Output of a DFT surrogate for known or invented materials:

cubic PbSi7 (210) surface (space group P-43m, No. 215) by ML-r²SCAN → surface energy per unit area 1.1 J/m^2
orthorhombic ZnO4N4H2S6 (space group Pbcn, No. 60) by ML-HSE06 → predicted band gap 3.8 eV
tetragonal Au2MoO6 (space group P42/mnm, No. 136), vacant O site (Va(O)), in the growth regime where the defect forms most readily by ML-r2SCAN with HSE06 band edges (remark: further charges may be stable) → energy of defect formation with the Fermi level at the gap centre 0.7 eV
PV5Sb10 (space group C2/m) by ML-HSE06 → predicted band gap 0.0 eV